Estimated by a model fitted to DFT

Fm-3m ZrB12(100) on Pm-3m YbIn(100) was studied in estimated r2SCAN+rVV10, where its work of separation equals 2.95 J/m².